Estimated by a model fitted to DFT

Q: What does ML-estimated HSE06 give for the Co interstitial in the 0 charge state in SiC (space group P63mc) (4H)?
A: The energy barrier for diffusion (excluding formation) is 1.56 eV.